ML estimates for real and hypothetical materials (not first-principles results):

Calculations on the (111) surface of Sc2Mo2O7 [Fd-3m] with ML-RPBE yield a DFT (RPBE) adsorption energy for O* of -0.5 eV.
With ML-RPBE, we obtain for a Pt12AlGe8Sn3(0 0 1) slab [Amm2, orthorhombic] a DFT (RPBE) adsorption energy for N* of 1.5 eV.
With ML-RPBE, we obtain for a Cr3InZn2S8(11-20) slab [R-3m, rhombohedral] a DFT (RPBE) adsorption energy for H* of 0.1 eV.
With ML-RPBE, we obtain for a Ta3B(2 1 0) slab [P42/n, tetragonal] a DFT (RPBE) adsorption energy for Cl* of -2.3 eV.
With ML-r²SCAN, we obtain for the (111) surface of Mg2AuZn3 [P4332] a r²SCAN ΔE_ads(H) of -0.1 eV.
Calculations on an InHgMg6(10-12) slab [P-6m2, hexagonal] with an ML model of the study of adsorption in HSE06+D4 (starting from r²SCAN+rVV10's structures) yield an adsorption energy ΔE_O calculated with HSE06+D4 of -1.8 eV.
With ML-RPBE, we obtain for a Th2NiN3(0 0 1) slab [Immm, orthorhombic] a DFT (RPBE) adsorption energy for H* of -0.1 eV.
With an ML model of the study of adsorption in HSE06+D4 (starting from r²SCAN's structures), we obtain for a WHfK2O6(2 1 1) slab [Fm-3m, cubic] an adsorption energy ΔE_H calculated with HSE06+D4 of -0.1 eV.
Calculations on a Zr2Sb2FeCo(0 1 1) slab [Amm2, orthorhombic] with an ML model of the study of adsorption in HSE06+D4 (starting from r²SCAN's structures) yield an adsorption energy ΔE_H calculated with HSE06+D4 of -1.2 eV.
With ML-r²SCAN, we obtain for the (010) surface of BaSrAg3 [Cmcm] a r²SCAN adsorption energy of CH3 of 0.4 eV.
With ML-RPBE, we obtain for a DyLa3N8(1 1 0) slab [P4/mmm, tetragonal] a DFT (RPBE) adsorption energy for C* of 3.3 eV.
With ML-r²SCAN, we obtain for a Zr11Te12(0 0 1) slab [P-1, triclinic] a r²SCAN ΔE_ads(F) of -2.3 eV.
With ML-RPBE, we obtain for a Ti5Yb2Na2O14(10-10) slab [P-62c, hexagonal] a DFT (RPBE) adsorption energy for O* of 2.6 eV.
With an ML model of the study of adsorption in HSE06 (starting from r²SCAN's structures), we obtain for an ordered Al1.5Ga1.5Ru(0 1 0) slab [Cm, monoclinic] a HSE06 adsorption energy of O of -1.1 eV.
Calculations on a GaAl2W3Si3(2 0 1) slab [C2, monoclinic] with ML-r²SCAN yield a r²SCAN ΔE_ads(H) of -0.7 eV.
Calculations on a Ga3Hf2Pm(1 1 6) slab [Imm2, orthorhombic] with ML-r²SCAN yield a r²SCAN ΔE_ads(N) of -2.3 eV.
Calculations on a Rh3LaBa7(2 0 1) slab [Cm, monoclinic] with an ML model of the study of adsorption in HSE06+D4 (starting from r²SCAN's structures) yield an adsorption energy ΔE_Cl calculated with HSE06+D4 of -3.0 eV.
Calculations on the (011) surface of Nb2Cu2P4O17 [C2221] with ML-r²SCAN yield a r²SCAN ΔE_ads(O) of 3.3 eV.
Calculations on an A15 HgZr3(3 2 1) slab with ML-BEEF-vdW, on RPBE's structures yield a BEEF-vdW hydrogen adsorption energy E_ads of -1.0 eV.
With an ML model of the study of adsorption in HSE06+D4 (starting from r²SCAN's structures), we obtain for the (211) surface of ZnCuNi6O2 [F-43m] a HSE06-D4 adsorption energy of OH of -0.6 eV.
Calculations on a NiLiGe2(11-20) slab [R3m, rhombohedral] with an ML model of the study of adsorption in HSE06+D4 (starting from r²SCAN's structures) yield an adsorption energy ΔE_O calculated with HSE06+D4 of -0.3 eV.
With ML-RPBE, we obtain for an In2Y6N(1 1 0) slab [Fm-3m, cubic] a DFT (RPBE) adsorption energy for O* of -3.5 eV.
Calculations on a Ga3Ag2Sr(11-21) slab [P6/mmm, hexagonal] with ML-r²SCAN yield a r²SCAN ΔE_ads(N) of 0.0 eV.
With an ML model of the study of adsorption in HSE06 (starting from r²SCAN+rVV10's structures), we obtain for a Cd3O4(1 0 0) slab [P21/c, monoclinic] a HSE06 adsorption energy of CO of -0.7 eV.
With ML-r²SCAN, we obtain for the (100) surface of Ca6La2Bi3Sb3 [C2] a r²SCAN ΔE_ads(S) of -1.8 eV.
With ML-RPBE, we obtain for a Zn5Ir6P(0 0 1) slab [Immm, orthorhombic] a DFT (RPBE) adsorption energy for H* of -0.5 eV.
With ML-RPBE, we obtain for the (010) surface of Er6Mn7Zn4Co7 [Pm] a DFT-RPBE OH adsorption energy of -1.9 eV.
Calculations on the (100) surface of Ba7Eu2Mg7Zn8Sn3Au14 [C2] with ML-RPBE yield a DFT-RPBE CO adsorption energy of -0.5 eV.
Calculations on the (1 0 3) surface of RuP (ruthenium monophosphide) [I41md, tetragonal] with an ML model of the study of adsorption in HSE06 (starting from r²SCAN's structures) yield a HSE06 adsorption energy of H of -0.5 eV.
Calculations on a Bi4YLa3Te12(0 0 1) slab [P21/m, monoclinic] with an ML model of the study of adsorption in HSE06 (starting from r²SCAN+rVV10's structures) yield a HSE06 adsorption energy of H of 0.8 eV.
With ML-RPBE, we obtain for the (001) surface of Ni4Pb3Sn [Pmmn] a DFT (RPBE) adsorption energy for H* of -0.4 eV.
With an ML model of the study of adsorption in HSE06+D4 (starting from r²SCAN's structures), we obtain for a NiNb3B7(1 3 0) slab [Cmcm, orthorhombic] an adsorption energy ΔE_H calculated with HSE06+D4 of -0.9 eV.